# Estimates from a network trained on simulations (not first-principles results)

| crystal | symmetry | functional | result |
|---|---|---|---|
| Bi4Te3S3 | R3m | ML-r2SCAN+rVV10 | elastic constant C13 17 GPa |
| Sr2YbMnBr3 | P4/mmm | ML-r2SCAN+rVV10 | DFT+SOC formation energy -1.6 eV atom⁻¹ |
| Nb5V2CdPd13Ru2 | I4/mmm | ML-DFT (r2SCAN) | imaginary part of the interband dielectric function at 1.25 eV 43 |
| Ca2Sr6Ti5Re3O24 | No. 123 | ML-r2SCAN+U | magnetization 0.00 T |
| Ba2NiOsO6 | No. 164 | ML-r2SCAN+U | smallest principal value of unscreened ħω_p 0.7 eV |
| InAs/MgS interface grown on InP(001) | - | ML-HSE06+SOC | estimated energy gap of the first layer 0.36 eV |
| BiMnF6 | No. 11 | ML-r2SCAN+U | CB1–CB2 separation within the CBM spin channel 0.6 eV |
| ZrWNb14 | No. 65 | ML-DFT (r2SCAN) | imaginary part of the interband dielectric function at 0.5 eV 86 |